Surrogate-model predictions (not simulated directly)

CuNb3Rh2Si3 (space group Pnma)
functional: ML-r²SCAN
solar absorptance at zero transmittance: 43.6 %

Ba2LaAu2 (space group P4/mbm)
functional: ML-r²SCAN
solar absorptance at zero transmittance: 40.2 %